Neural-network predictions.

With ML-r²SCAN, we obtain for hexagonal AlTiN in P6₃/mmc, no. 194 a direction-averaged coefficient of linear thermal expansion (CLTE) at 300 K of 9 ppm/°C.
With ML-r2SCAN, quasi-harmonic to first order, we obtain for tetragonal NdCrO₃ (neodymium chromite) in I4/mmm, no. 139 a r²SCAN orientation-averaged coefficient of linear thermal expansion at 300 K of 8 ppm/°C.
Calculations on rocksalt beryllium oxide with ML-r²SCAN yield a direction-averaged coefficient of linear thermal expansion (CLTE) at 300 K of 8 ppm/°C.
Calculations on hexagonal Ta₄MgB in P6₃mc, no. 186 with ML-r2SCAN, quasi-harmonic to first order yield a r²SCAN orientation-averaged coefficient of linear thermal expansion at 300 K of 6 ppm/°C.
Calculations on cubic MnSb₂O₄ in Fd3̄m, no. 227 with ML-r2SCAN+U yield a direction-averaged coefficient of linear thermal expansion (CLTE) at 300 K of 7 ppm/°C.
Calculations on orthorhombic Th₄CoPt in Pmc2₁, no. 26 with ML-r2SCAN, quasi-harmonic to first order yield a r²SCAN orientation-averaged coefficient of linear thermal expansion at 300 K of 8 ppm/°C.
With ML-r2SCAN, quasi-harmonic to first order, we obtain for Ti4W2C3N3 in Pmmm a r²SCAN orientation-averaged coefficient of linear thermal expansion at 300 K of 6 ppm/°C.
With ML-r2SCAN, quasi-harmonic to first order, we obtain for C15 yttrium dialuminide a r²SCAN orientation-averaged coefficient of linear thermal expansion at 300 K of 11 ppm/°C.
Calculations on hexagonal TiNb₉Cr₃CoSe₁₉ in P6̄2m, no. 189 with ML-r2SCAN, quasi-harmonic to first order yield a r²SCAN orientation-averaged coefficient of linear thermal expansion at 300 K of 11 ppm/°C.
With ML-r2SCAN+rVV10, quasi-harmonic to first order, we obtain for rhombohedral Sb₂O₃Cl₃ in R3m, no. 160 a r²SCAN orientation-averaged coefficient of linear thermal expansion at 300 K of 18 ppm/°C.
With ML-r²SCAN, we obtain for cubic Zn₁₆Cr₂Ga₃Fe₃ in Pm3̄m, no. 221 a direction-averaged coefficient of linear thermal expansion (CLTE) at 300 K of 17 ppm/°C.
Calculations on monoclinic Y₂O₂S (yttrium oxysulfide) in C2/m, no. 12 with ML-r²SCAN yield a direction-averaged coefficient of linear thermal expansion (CLTE) at 300 K of 8 ppm/°C.
Calculations on AlIn2Ga2N5 in P21 with ML-r2SCAN, quasi-harmonic to first order yield a r²SCAN orientation-averaged coefficient of linear thermal expansion at 300 K of 4 ppm/°C.
Calculations on tetragonal Mo₈B₃ in P4, no. 75 with ML-r2SCAN, quasi-harmonic to first order yield a r²SCAN orientation-averaged coefficient of linear thermal expansion at 300 K of 6 ppm/°C.
Calculations on cubic Ni₃Ge in Pm3̄m, no. 221 with ML-r²SCAN yield a direction-averaged coefficient of linear thermal expansion (CLTE) at 300 K of 12 ppm/°C.
Calculations on tetragonal ZrGeTe in P4/nmm, no. 129 with ML-r2SCAN+rVV10 yield a direction-averaged coefficient of linear thermal expansion (CLTE) at 300 K of 12 ppm/°C.
Calculations on cubic Al₃GeN₄ in Pm3̄m, no. 221 with ML-r²SCAN yield a direction-averaged coefficient of linear thermal expansion (CLTE) at 300 K of 10 ppm/°C.
With ML-r2SCAN, quasi-harmonic to first order, we obtain for NaCaTlSO5 in P1 a r²SCAN orientation-averaged coefficient of linear thermal expansion at 300 K of 20 ppm/°C.
Calculations on triclinic Co₂B₂SO₅ in P1, no. 1 with ML-r²SCAN yield a direction-averaged coefficient of linear thermal expansion (CLTE) at 300 K of 6 ppm/°C.
With ML-r2SCAN, quasi-harmonic to first order, we obtain for monoclinic C₁₂H₆MnN₂O₄ in C2/c, no. 15 a r²SCAN orientation-averaged coefficient of linear thermal expansion at 300 K of 14 ppm/°C.
With ML-r2SCAN, quasi-harmonic to first order, we obtain for monoclinic SrBiN₃ in P2₁/c, no. 14 a r²SCAN orientation-averaged coefficient of linear thermal expansion at 300 K of 17 ppm/°C.
Calculations on triclinic SnB₂O₃F₂ in P1̄, no. 2 with ML-r2SCAN, quasi-harmonic to first order yield a r²SCAN orientation-averaged coefficient of linear thermal expansion at 300 K of 14 ppm/°C.
Calculations on tetragonal IrAg₈ in I4/mmm, no. 139 with ML-r2SCAN, quasi-harmonic to first order yield a r²SCAN orientation-averaged coefficient of linear thermal expansion at 300 K of 18 ppm/°C.
Calculations on RhSn3 in I4/mmm with ML-r2SCAN, quasi-harmonic to first order yield a r²SCAN orientation-averaged coefficient of linear thermal expansion at 300 K of 15 ppm/°C.
With ML-r²SCAN, we obtain for Ti4NbC4N in I4/m a direction-averaged coefficient of linear thermal expansion (CLTE) at 300 K of 6 ppm/°C.
Calculations on rhombohedral AgAlS₂ (silver aluminum sulfide) in R3̄m, no. 166 with ML-r²SCAN yield a direction-averaged coefficient of linear thermal expansion (CLTE) at 300 K of 10 ppm/°C.
Calculations on monoclinic V₄NiB₄ in C2/m, no. 12 with ML-r2SCAN, quasi-harmonic to first order yield a r²SCAN orientation-averaged coefficient of linear thermal expansion at 300 K of 6 ppm/°C.
With ML-r2SCAN, quasi-harmonic to first order, we obtain for monoclinic ordered Ba₁.₅Ca₁.₅Be₂Rh₇ in P2₁/m, no. 11 a r²SCAN orientation-averaged coefficient of linear thermal expansion at 300 K of 11 ppm/°C.
With ML-r²SCAN, we obtain for cubic Ti₃AlH₄ in Pm3̄m, no. 221 a direction-averaged coefficient of linear thermal expansion (CLTE) at 300 K of 9 ppm/°C.
Calculations on cubic La₃Te₂S₂ in I4̄3d, no. 220 with ML-r2SCAN, quasi-harmonic to first order yield a r²SCAN orientation-averaged coefficient of linear thermal expansion at 300 K of 15 ppm/°C.
With ML-r2SCAN, quasi-harmonic to first order, we obtain for orthorhombic MgNb₃Ni₃Ag₃Pt in Pnma, no. 62 a r²SCAN orientation-averaged coefficient of linear thermal expansion at 300 K of 12 ppm/°C.
With ML-r²SCAN, we obtain for orthorhombic Te₁₂Pd₉RuRh₂ in Imm2, no. 44 a direction-averaged coefficient of linear thermal expansion (CLTE) at 300 K of 9 ppm/°C.